Estimated by a model fitted to DFT

Crystal & Functional & Work of separation [J/m²] \\
\hline
film of erbium(0001) on trinickel phosphide (100) & surrogate r²SCAN+rVV10 & 3.92 \\
film of titanium nitride (100) on molybdenum phosphide (10$\bar{1}$0) & surrogate r²SCAN+rVV10 & 1.6 \\